Output of a DFT surrogate.

With ML-r²SCAN+rVV10, we obtain for triclinic O$_{20}$H$_{26}$N$_4$ (space group P-1) an energy of formation of -0.84 eV per atom.
With ML-r2SCAN, we obtain for trigonal Ca$_8$Zr$_3$InSeN$_6$ (space group P-3m1) an energy of formation of -1.37 eV per atom.
Calculations on triclinic C$_8$H$_{13}$CdBr$_2$N$_5$O$_4$ (space group P-1) with ML-r²SCAN+rVV10 yield an energy of formation of -0.43 eV per atom.
With ML-r²SCAN+rVV10, we obtain for monoclinic CaSc$_2$V$_2$Ni$_4$Te$_9$ (space group P2$_1$/m) an energy of formation of -0.78 eV per atom.
With ML-r²SCAN+U, we obtain for Zr2CoSbO8 (space group P-3) an energy of formation of -2.54 eV per atom.
Calculations on cubic U$_3$Ni$_3$Sb$_4$ (space group I-43d) with ML-r2SCAN yield an energy of formation of -0.60 eV per atom.
Calculations on tetragonal Co$_3$Ta$_{15}$Ge$_{11}$ (space group P4/mmm) with ML-r2SCAN yield an energy of formation of -0.33 eV per atom.
Calculations on orthorhombic Y$_3$TiMn$_4$Pt$_4$Au$_4$ (space group Pmm2) with ML-r²SCAN+rVV10 yield an energy of formation of -0.79 eV per atom.
With ML-r2SCAN, we obtain for WNi3Cu2 (space group Pmc21) an energy of formation of 0.03 eV per atom.
With ML-r2SCAN, we obtain for CaRh3O4 (space group Pm-3n) an energy of formation of -1.34 eV per atom.
Calculations on tetragonal BaFe$_2$SnSe$_4$ (space group I-42m) with ML-r²SCAN+rVV10 yield an energy of formation of -0.81 eV per atom.
With ML-r2SCAN, we obtain for CoIn8 (space group P4/nbm) an energy of formation of 0.06 eV per atom.